the Y-Ga-Cu compound Y₅GaCu₅ (C2/m) was studied in ML-r2SCAN+rVV10, where its fraction of incident sunlight absorbed by an opaque specimen equals 39.0 %.
the Sr-Zn-Sn compound Sr₃Zn₃Sn₂ (Cmcm) was studied in ML-r2SCAN, where its fraction of incident sunlight absorbed by an opaque specimen equals 48.4 %.
Within ML-r2SCAN, the Sr-Pt-In compound Sr₂PtIn₆ (P-3m1) is found to have a fraction of incident sunlight absorbed by an opaque specimen of 30.3 %.
Within ML-r2SCAN, the magnesium ruthenium platinum silicide Mg₄RuPtSi₂ (P-6m2) is found to have a fraction of incident sunlight absorbed by an opaque specimen of 47.8 %.
Within ML-r2SCAN, RuIrZn (C2/m) is found to have a fraction of incident sunlight absorbed by an opaque specimen of 33.8 %.
Within ML-r2SCAN, BaZrSi2Pt6 (Cmcm) is found to have a fraction of incident sunlight absorbed by an opaque specimen of 46.3 %.
the Ba-Pt-Ca-Pd compound BaPt₂CaPd (P4/mmm) was studied in ML-r2SCAN, where its fraction of incident sunlight absorbed by an opaque specimen equals 50.2 %.
Within ML-r2SCAN, the Co-Ir compound Co₇Ir (Fm-3m) is found to have a fraction of incident sunlight absorbed by an opaque specimen of 30.9 %.
BGeMo₄ (P4/mcc) was studied in ML-r2SCAN, where its fraction of incident sunlight absorbed by an opaque specimen equals 37.7 %.
Within ML-r2SCAN, the Pd-Ag-Au compound PdAg₉Au₂ (P4/mmm) is found to have a fraction of incident sunlight absorbed by an opaque specimen of 17.0 %.
Within ML-r2SCAN, Zn4ZrMo (C2/m) is found to have a fraction of incident sunlight absorbed by an opaque specimen of 44.8 %.
Ag₂BaLa₂PdSi₂ (I4/mmm) was studied in ML-r2SCAN, where its fraction of incident sunlight absorbed by an opaque specimen equals 51.3 %.
Within ML-r2SCAN, MgIrSi4 (I4/mcm) is found to have a fraction of incident sunlight absorbed by an opaque specimen of 48.2 %.
Within ML-r2SCAN, the Ca-Pt-In compound Ca₃Pt₂In₉ (Immm) is found to have a fraction of incident sunlight absorbed by an opaque specimen of 37.5 %.
the manganese iron aluminum boride Mn₄Fe₁₀AlB₄ (P-42m) was studied in ML-r2SCAN, where its fraction of incident sunlight absorbed by an opaque specimen equals 40.4 %.
the Fe-Tc-Ga compound FeTc₃Ga₂ (P4/mmm) was studied in ML-r2SCAN, where its fraction of incident sunlight absorbed by an opaque specimen equals 38.3 %.
Within ML-r2SCAN, the platinum tin telluride Pt₄SnTe₃ (Pm) is found to have a fraction of incident sunlight absorbed by an opaque specimen of 39.4 %.
the Mn-Fe-Ni compound Mn₃FeNi₆ (C2/m) was studied in ML-r2SCAN, where its fraction of incident sunlight absorbed by an opaque specimen equals 38.0 %.
the copper magnesium cobalt sulfide CuMg₆CoS₈ (P4/mmm) was studied in ML-r2SCAN+U, where its fraction of incident sunlight absorbed by an opaque specimen equals 78.3 %.
the La-Pd-Al compound La₆PdAl₂ (P-62m) was studied in ML-r2SCAN, where its fraction of incident sunlight absorbed by an opaque specimen equals 34.9 %.
the lanthanum tantalum germanide LaTa₄Ge₂ (Cmmm) was studied in ML-r2SCAN, where its fraction of incident sunlight absorbed by an opaque specimen equals 45.6 %.
the Ga-Sn-Ir-Pd compound Ga₂Sn₂IrPd₃ (P4/mmm) was studied in ML-r2SCAN, where its fraction of incident sunlight absorbed by an opaque specimen equals 36.1 %.
the La-Pt-Zn compound LaPtZn (Cm) was studied in ML-r2SCAN, where its fraction of incident sunlight absorbed by an opaque specimen equals 41.3 %.
Within ML-r2SCAN, the Zr-Ir-Al compound Zr₂IrAl₃ (R-3m) is found to have a fraction of incident sunlight absorbed by an opaque specimen of 41.3 %.
the zirconium nickel germanide Zr₃NiGe₂ (I4₁22) was studied in ML-r2SCAN, where its fraction of incident sunlight absorbed by an opaque specimen equals 47.0 %.
Within ML-r2SCAN, the Sr-Y-Bi-In compound SrYBi₂In₂ (P-3m1) is found to have a fraction of incident sunlight absorbed by an opaque specimen of 48.3 %.
Ag₃Au₃Ca₃Cu₃Si₇ (I4mm) was studied in ML-r2SCAN, where its fraction of incident sunlight absorbed by an opaque specimen equals 39.4 %.
Within ML-r2SCAN, the Ni-Au-Ta compound Ni₄AuTa₈ (F-43m) is found to have a fraction of incident sunlight absorbed by an opaque specimen of 39.7 %.
the thorium phosphide Th₄P₃ (I-43d) was studied in ML-r2SCAN+rVV10, where its fraction of incident sunlight absorbed by an opaque specimen equals 40.1 %.
Within ML-r2SCAN+rVV10, yttrium phosphide (Fm-3m) is found to have a fraction of incident sunlight absorbed by an opaque specimen of 63.8 %.
the hafnium tantalum arsenide HfTaAs₄ (P6/mmm) was studied in ML-r2SCAN, where its fraction of incident sunlight absorbed by an opaque specimen equals 46.8 %.
Within ML-r2SCAN, Al13V6Ag2Mo3 (Cmm2) is found to have a fraction of incident sunlight absorbed by an opaque specimen of 44.5 %.